Estimates, from a fitted model

For each compound: ML-estimated refractive index; ML-estimated incompressibility [GPa]; ML-estimated band-gap energy [electronvolts]
NaHgP<sub>3</sub>O<sub>9</sub>, 1.63 49.9 4.35
Mn0.83Co0.17Sb2O4, 2.11 47.9 2.49
Sb2ZrO7, 2.01 158 3.77
Te(BrO)<sub>2</sub>, 2.14 18.0 2.18
Y0.8CrGa0.2O3, 2.17 202 3.13
CsNbHF<sub>7</sub>, 1.44 12.2 6.51
LiHfGaO<sub>4</sub> (lithium hafnium gallium oxide), 1.91 140 5.40
Ca<sub>3</sub>Fe<sub>2</sub>H<sub>12</sub>O<sub>12</sub>, 1.76 63 2.99
Cd<sub>0.89</sub>Ba<sub>0.11</sub>S (cadmium barium sulfide), 2.33 56 2.45
Cu<sub>0.8</sub>Co<sub>0.2</sub>CrO<sub>2</sub> (copper cobalt chromium oxide), 2.51 156 2.85
Ag6Se2ClO8F, 1.91 56 2.51
Cl<sub>2</sub>O, 1.91 8.8 2.77
Rb<sub>2</sub>FeBr<sub>4</sub> (rubidium iron bromide) (space group Pnma), 1.70 15.7 2.82
CdH2MoO4, 2.06 75 2.62
Tb<sub>2</sub>ZrSeO<sub>4</sub>, 2.32 131 2.65
TaTe<sub>4</sub>Tm, 3.50 35.1 0.29